Approximate values from a learned model for known or invented materials (not calculations):

Within ML-r²SCAN shifted to the HSE06 gap + spin-orbit coupling, C$_{14}$H$_9$MnO$_7$ (P$\bar{1}$, #2) is found to have a refractive-index anisotropy at 589 nm of 0.224.